material=Ti3CuS6, property=ML-estimated highest phonon frequency, value=408 cm⁻¹
material=Se0.06C0.94, property=ML-estimated highest phonon frequency, value=1593 cm⁻¹
material=Sm3Fe5O12, property=ML-estimated highest phonon frequency, value=698 cm⁻¹
material=La3IrC2, property=ML-estimated highest phonon frequency, value=637 cm⁻¹
material=Cs3Re2OF10, property=ML-estimated highest phonon frequency, value=764 cm⁻¹
material=CsCuI3, property=ML-estimated highest phonon frequency, value=171 cm⁻¹